Output of a DFT surrogate for materials that may not exist (not simulated directly).

Q: What does ML-r²SCAN give for lanthanum iridium germanide (LaIrGe) (I4₁md)?
A: The resistivity at 300 K is 99 μΩ cm.

Task: estimate the ML-r2SCAN+rVV10 with HSE06 band edges result for Mo(110) deposited on YF₃(010) (β-YF3 type).
Answer: electron barrier 3.44 eV

Q: What does ML-RPBE give for a (10-12) slab of CLiNb₂O₂ (P-3m1)?
A: The adsorption energy of N by RPBE is -0.68 eV.

Q: What does ML-r2SCAN+rVV10 give for sodium thallium bismuth selenide (Na₃TlBi₂Se₆) (C2/m)?
A: The estimated band gap is 0.80 eV.

Task: estimate the ML-HSE06 result for Eu on La's site in BaLa2ZnO5 (I4/mcm) (remark: further charges may be stable).
Answer: transition level above valence band (0/-1) 2.79 eV

Q: What does ML-r2SCAN+rVV10 give for scandium gallium telluride (Sc₂GaTe) (Cmcm)?
A: The plasma frequency is 2.65 eV.

Q: What does ML-r²SCAN give for a (11-21) slab of Y-Eu-Zn compound YEu₂Zn₃ (P6/mmm)?
A: The work function is 3.03 eV.

Task: estimate the ML-r2SCAN+rVV10 result for trigonal Ge₂As₂Te₅(0001) with an orthorhombic Cu₂CdSiSe₄(110) overlayer (remark: this method failed a lab check).
Answer: work of separation 0.29 J/m²

Task: estimate the ML-r²SCAN result for a (112) slab of Ni-Pd-Pt-Ga compound NiPdPtGa (Pmmm).
Answer: work function 4.84 eV

Q: What does ML-r²SCAN give for a (01-18) slab of iron nickel silicide (FeNi₃Si) (R3m)?
A: The surface energy is 2.01 J/m².

Task: estimate the ML-r2SCAN+rVV10 result for trigonal Ti₂O(01-11) with a tetragonal FeNi(001) overlayer (remark: this method failed a lab check).
Answer: work of separation 3.76 J/m²

Task: estimate the ML-r2SCAN+rVV10 with HSE06 band edges result for Zr(0001) deposited on TiO₂(110) (brookite structure).
Answer: electron barrier 0.26 eV